Surrogate-model predictions

Q: What does ML-r2SCAN+rVV10 give for cubic LaMg(111) on a hexagonal MoP(0001) substrate?
A: The W_sep is 3.2 J/m2.

Task: estimate the ML-r2SCAN+rVV10 result for cubic Au(111) on an orthorhombic CaNb2O4(010) substrate (remark: this method failed a lab check: work of separation).
Answer: W_sep 1.5 J/m2

Q: What does ML-r2SCAN+rVV10 give for cubic Ni(100) on a trigonal La2O2Se(0001) substrate (remark: this method failed a lab check: work of separation)?
A: The W_sep is 1.5 J/m2.

Q: What does ML-r2SCAN+rVV10 give for monoclinic Ta6S(10-1) on a rhombohedral Fe2O3(01-12) substrate (remark: this method failed a lab check: work of separation)?
A: The W_sep is 3 J/m2.